A machine-learned model estimated all of the following values to approximate the stated functional; they are not calculations or measurements. Some random noise has been added.

The binding energy (positive if they attract) (between neutral defects) for Cl_Si-Al_i in diamond cubic silicon, according to surrogate HSE06, is 3.3 eV.
The predicted incremental binding energy (separate cluster and interstitial minus the combined complex, all neutral) for the vacancy-dopant cluster Se4V in diamond-cubic Ge with zirconium at an interstitial site attached, using surrogate HSE06, is 2.2 eV.
For the binding energy (positive if they attract) (between neutral defects) of Ta on Si's site next to interstitial Sc in zinc-blende SiGe (F-43m, an ordered alloy), surrogate HSE06 yields 2.2 eV.
According to surrogate HSE06, the binding energy (positive if they attract) (between neutral defects) for Li on Ge's site next to interstitial Ta in zinc-blende SiGe (F-43m, an ordered alloy) equals 2.9 eV.
The pairing energy (neutral defects, > 0 is attractive) obtained with surrogate HSE06 for the Ag_i-Ta_Si complex in silicon (Si) is about 0.9 eV.
Going by surrogate HSE06, the neutral-interstitial binding energy for one gold atom in an interstitial position attached to the NV cluster in diamond cubic elemental silicon should be about 4.9 eV.
With the surrogate HSE06 functional, the pair binding energy (isolated defects minus complex) for neutral defects for a nearest-neighbor Mo$_\text{Ge}$–As$_\text{Ge}$ pair in α-germanium works out to 1.4 eV.
Turning to a Cr-for-Ge substitution adjacent to interstitial W (Cr_Ge–W_i) in zinc-blende Si0.5Ge0.5 (ordered arrangement of the alloy atoms), the surrogate HSE06 pairing energy for neutral pair from neutral constituents (> 0 is attractive) amounts to 2.35 eV.
Applied to the Au_Ge–Y_Ge complex in α-germanium, surrogate HSE06 gives the complex binding energy for neutral pair from neutral constituents (energy cost of separating the pair) as 1.49 eV.
For the Pt–F complex (Pt_i–F_Si) in zinc-blende Si0.5Ge0.5 (F-43m, No. 216, ordered arrangement of the alloy atoms), we find the surrogate HSE06 complex binding energy (neutral pair from neutral constituents, positive means attraction) to be 2.52 eV.
The value we adopt for the surrogate HSE06 pairing energy (> 0 is attractive) for neutral pair from neutral constituents of a pair made of substitutional gold on the silicon site and substitutional cadmium on the germanium site in zinc-blende SiGe (chemically ordered alloy) is about 1.25 eV.
